Task: estimate the ML-r²SCAN+D3 result for glassy Se30Si59Te11 (remark: a learned potential made the glass).
Answer: predicted gap without tail states 1.6 eV

Q: What does ML-HSE give for glassy LaSiOxNy (La:Si = 55:45, O:N = 79:21) (remark: a learned potential made the glass)?
A: The predicted gap with tail states is 4.4 eV.

Task: estimate the ML-r²SCAN result for amorphous Cu85Si13Y2 oxide (remark: a learned potential made the glass).
Answer: predicted gap with tail states 2.6 eV

Q: What does ML-r²SCAN give for glassy ScSiLaSrOxNy (Sc:Si:La:Sr = 38:31:23:8, O:N = 84:16) (remark: a learned potential made the glass)?
A: The predicted gap with tail states is 3.3 eV.

Q: What does ML-HSE give for glassy Si0.68Sc0.23Y0.09O1.84 (remark: a learned potential made the glass)?
A: The predicted gap with tail states is 5.7 eV.

Q: What does ML-r²SCAN give for glassy Al0.67Si0.18Ti0.15O1.665 (remark: a learned potential made the glass)?
A: The predicted gap with tail states is 3.2 eV.

Task: estimate the ML-r²SCAN result for glassy La0.34Al0.32Si0.29Y0.05O1.645 (remark: a learned potential made the glass).
Answer: predicted gap with tail states 4.4 eV

Task: estimate the ML-r²SCAN result for glassy SiSrAlOxNy (Si:Sr:Al = 70:18:12, O:N = 74:26) (remark: a learned potential made the glass).
Answer: predicted gap with tail states 3.6 eV

Q: What does ML-HSE give for glassy Ge25S59Sb16 (remark: a learned potential made the glass)?
A: The predicted gap without tail states is 2.5 eV.

Task: estimate the ML-HSE result for glassy As36Se42Si22 (remark: a learned potential made the glass).
Answer: predicted gap without tail states 2.4 eV

Q: What does ML-r²SCAN give for glassy Al0.89Y0.11O1.5 (remark: a learned potential made the glass)?
A: The predicted gap with tail states is 4.2 eV.

Task: estimate the ML-r²SCAN result for glassy SiYOxNy (Si:Y = 70:30, O:N = 77:23) (remark: a learned potential made the glass).
Answer: predicted gap with tail states 3.8 eV

Q: What does ML-HSE give for glassy Ga21Se25Si13Te41 (remark: a learned potential made the glass)?
A: The predicted gap without tail states is 1.8 eV.

Task: estimate the ML-r²SCAN result for glassy AlGaOxNy (Al:Ga = 55:45, O:N = 80:20) (remark: a learned potential made the glass).
Answer: predicted gap with tail states 2.8 eV

Q: What does ML-HSE give for glassy As27S45Sb18Si10 (remark: a learned potential made the glass)?
A: The predicted gap without tail states is 2.2 eV.

Q: What does ML-r²SCAN give for amorphous Si44Y32Ti24 oxide (remark: a learned potential made the glass)?
A: The predicted gap with tail states is 3.4 eV.